cubic SrCl₂ (110)/hexagonal MoSe₂ (0001) interface by ML-r2SCAN+rVV10 with HSE06 band edges => hole barrier from SrCl₂ into MoSe₂ -2.0 eV
Ca₃NiTi₈F₄₀ [P1], fluorine vacancy by ML-r2SCAN with HSE06 band edges (remark: further charges may be stable) => (+/0) thermodynamic transition level above the valence band edge 3.9 eV
Sm5Ru2 [C2/c], (10-1) surface by ML-r²SCAN => work function φ 2.8 eV
Ag₄GaAl₂Si₃O₁₂I (010) [Cc] by ML-r²SCAN => surface energy σ 1.0 J m⁻²
ZrGa₂/H-terminated diamond (100) by ML-r²SCAN => interface energy E_int 1.6 J m⁻²
amorphous Ti₀.₇₉Nb₀.₂₁O₂.₁ by ML-r²SCAN (remark: a learned potential made the glass) => static dielectric constant ε_0 31
Rb₄Mg₃Cd₃S₈ (001) [I222] by ML-r2SCAN+rVV10 => ionisation energy 3.3 eV
molybdenum(IV) telluride (MoTe₂) [R3m], rhenium at the molybdenum position by ML-r2SCAN+rVV10 with HSE06 band edges (remark: further charges may be stable) => (0/−) thermodynamic transition level above the valence band edge 1.2 eV
amorphous silicon tantalum oxynitride (Si₀.₇₁Ta₀.₂₉O₁.₁₄N₀.₆₇) by ML-r²SCAN (remark: a learned potential made the glass) => static dielectric constant ε_0 9
amorphous Sn33Ga26In24Zn17 oxide by ML-r²SCAN (remark: a learned potential made the glass) => static dielectric constant ε_0 14
tantalum(IV) sulfide (TaS₂) [P6̄m2], (0001) face by ML-r2SCAN+rVV10 => surface energy σ 0.2 J m⁻²
Cd₄Te₃Se [Pmn2₁], indium at the cadmium position, under the most favorable growth conditions for the defect by ML-r2SCAN+rVV10 with HSE06 band edges (remark: further charges may be stable) => defect formation energy E^f for a mid-gap Fermi level -0.1 eV
Al₂GeSe [P2₁], aluminum–germanium anti-site defect pair, charge: 0 by ML-r2SCAN+rVV10 => formation energy of a close antisite pair 1.6 eV
PbCu₂Te₃ (100) [Imm2] by ML-r²SCAN => surface energy σ 0.3 J m⁻²
Zn₀.₁₂₅Cd₀.₆₂₅Mg₀.₂₅Te/CdMgTe (Cd fraction 0.125) heterojunction on a (110) CdTe substrate by ML-HSE06 + SOC (remark: this method failed a lab check) => hole barrier from Zn₀.₁₂₅Cd₀.₆₂₅Mg₀.₂₅Te into Cd₀.₁₂₅Mg₀.₈₇₅Te 0.4 eV
InGaAs (In fraction 0.25)/AlGaSb (Al fraction 0.9375) heterojunction on a (001) In₀.₉₃₇₅Al₀.₀₆₂₅As₀.₄₃₇₅Sb₀.₅₆₂₅ substrate by ML-HSE06 + SOC (remark: this method failed a lab check) => hole barrier from In₀.₂₅Ga₀.₇₅As into Al₀.₉₃₇₅Ga₀.₀₆₂₅Sb 0.2 eV
tetragonal BaZrN₂ (001) deposited on cubic CdTe (110) by ML-r2SCAN+rVV10 (remark: this method failed a lab check) => interface separation energy 0.4 J m⁻²
PbHf0.25Ti0.75O3/NaTaO3 on SrZr0.25Ti0.75O3(001) by an ML model of a dielectric-dependent hybrid + SOC (remark: this method failed a lab check) => hole barrier from PbHf₀.₂₅Ti₀.₇₅O₃ into NaTaO₃ 1.2 eV
Zn₅TeS₄ [I4̄m2], tellurium on the zinc site by ML-r2SCAN with HSE06 band edges (remark: further charges may be stable) => (0/−) thermodynamic transition level above the valence band edge 1.5 eV
PtSn₄/diamond (100) by ML-r2SCAN with HSE06 band edges (remark: this method failed a lab check) => φ_Bn 4.6 eV
Pd (111)/MgCO₃ (101̄4) (calcite type) interface by ML-r2SCAN+rVV10 with HSE06 band edges => φ_Bn 3.3 eV
CaWO3 [C2/c] by ML-PBE0 => static dielectric constant ε_0 19
Ba₅SrRh₄Al₂Si₃O₂₁ [P2] by ML-r2SCAN+U => estimated band gap E_g 1.6 eV
Ni₂In₂O₅ [I4̄c2] by ML-r2SCAN+U => heat of formation -1.5 eV per atom
amorphous Zr₀.₅₂P₀.₄₈O₂.₂₄ by ML-r2SCAN with HSE06's shift (remark: a learned potential made the glass; this method failed a lab check) => estimated Tauc gap 5.6 eV
2L-BaBi₂O₄ by ML-r2SCAN+rVV10 (remark: this method failed a lab check) => separation work 0.35 J m⁻²
amorphous Mo58Ni27Nb15 by ML-r²SCAN (remark: a learned potential made the glass) => per-atom formation energy 0.2 eV per atom
Na₆Ga₃B₃H₈O₁₆ (203) [P4/mmm], from the bulk band edges by ML-r²SCAN => ionisation energy 5.8 eV
CaMgF₄ [C2/c], at 300 kelvin by ML-r²SCAN => k_L (no isotope scattering) 4 W/(m K)
Ca₂Pd₃Si [R3̄m] by ML-r2SCAN, quasi-harmonic to first order => mean linear thermal expansion coefficient at 300 K from r2SCAN 15 ×10⁻⁶ K⁻¹
BiTa on amorphous ZrO2 by ML-r²SCAN (remark: a learned potential made the glass; this method failed a lab check) => EWF 4.3 eV
hexagonal Al₅C₃N (0001)/cubic Si (100) interface by ML-r2SCAN+rVV10 with HSE06 band edges => hole barrier from Al₅C₃N into Si -1.1 eV